Rough figures, taken from calculations and perturbed at random

approximate HSE06 run on monoclinic HfO2 [P21/c], Ca_Hf-N_O pair (remark: the host may rearrange around N_O(+3)) finished: binding energy (positive if they attract) (Ca_Hf(-2) + N_O(+3) → Ca_Hf–N_O(+1)) = 2.64 eV
approximate r2SCAN run on θ-Al2O3, H interstitial, q = +1 finished: migration barrier (along [0 1 0]) = 0.66 eV
approximate HSE06 run on BN [F-43m], O occupying one N site directly beside the Mg_B substitutional defect finished: binding energy (positive if they attract) (Fermi level at the conduction band's bottom) = 0.91 eV
approximate HSE06 run on Ga2O3, mobile interstitial Ni [+1], β-phase, unpaired electrons: 1 finished: migration barrier (along [0 1 0]) = 0.02 eV